Source of all values: a machine-learned model estimating the named method's output, not calculations or measurements. Some random noise has been added.

Property: work of separation after relaxation; system: Sb(0001)/NiSi(111) (MnP structure) with H impurities at 8.8e14 cm⁻² between film and substrate (remark: not checked against measurements); surrogate r2SCAN value: 0.3 J/m².
The table lists the surrogate r2SCAN relaxed work of adhesion for sinoite-type Si2N2O(010) coated with Cr(110), with an amount of N equivalent to 0.71 ML at the boundary (remark: not checked against measurements) as 1.0 J/m².
For a system consisting of the Ag(001)/scheelite-type HfGeO4(001) junction incorporating 4.3e14 Mg atoms per square centimetre (remark: not checked against measurements), the surrogate r2SCAN work of separation after relaxation is 1.1 J/m².
The surrogate r2SCAN functional places the relaxed separation work for the Y(0001)/rock salt-type MgO(001) interface after the addition of 8.5 atoms of S per square nanometre (remark: not checked against measurements) at about 0.0 J/m2.
For the work of adhesion (energy per area to part the interface into relaxed surfaces, leaving the impurity where the energy is lower) of the Al(001)-on-C49-type HfSi2(111) interface carrying N at 9.2 atoms per nm² (remark: not checked against measurements), surrogate r2SCAN yields 1.0 J/m2.
The predicted relaxed separation work (lower of the values for leaving the impurity on the film or on the substrate) for Ba(110) in contact with rock salt-type TiN(110) across an interface containing 1/3 ML of H (remark: not checked against measurements), using surrogate r2SCAN, is about 2.0 J/m².
If you need the work of separation after relaxation for Cu(111)/tugarinovite-type MoO2(-101) with 0.40 ML of F between film and substrate (remark: this method has passed no lab check, and failed one on pairs that react), surrogate r2SCAN+rVV10 gives 2.1 J/m².
With exchange and correlation described by surrogate r2SCAN+rVV10, the relaxed separation energy per unit area for the Sn(100)/HfN(001) (rock salt structure) boundary decorated with Mn impurities at 8.9e14 cm⁻² (remark: this method has passed no lab check, and failed one on pairs that react) is 3.5 J/m2.
For the separation energy per unit area (after relaxation, impurity kept on the side that minimizes the energy) of Ir(111) on B-ended TiB2(0001) (aluminium diboride structure) with 0.22 ML of Ti trapped beneath the film (remark: not checked against measurements), surrogate r2SCAN yields 3.1 J/m2.
Going by surrogate r2SCAN+rVV10, the relaxed separation work (lower of the values for leaving the impurity on the film or on the substrate) for Cu(001) on W5Si3-type W5Si3(101) with 11.6 atoms/nm² of O between them (remark: this method has passed no lab check, and failed one on pairs that react) should be 1.2 J/m2.
